rhombohedral K4LiCe3Se8 (potassium lithium cerium selenide) [R-3m, no. 166] | ML-r2SCAN+rVV10 | estimated band gap: 0.00 eV